According to ML-r²SCAN, the (201̄) facet of monoclinic Sr₂Bi₆O₁₃ (strontium bismuth oxide) [No. 12] has a VBM depth below vacuum of 5.02 eV.

According to ML-r²SCAN, the (110) surface of Ag2CdSiTe3S [Pc] has a VBM depth below vacuum of 5.39 eV.

At the ML-r²SCAN level, the CuAu-type AgInS₂(001) surface shows a VBM depth below vacuum of 5.62 eV.

At the ML-r²SCAN level, the rhombohedral Ca₃GeO(101̄4) surface [No. 166] shows a VBM depth below vacuum of 1.96 eV.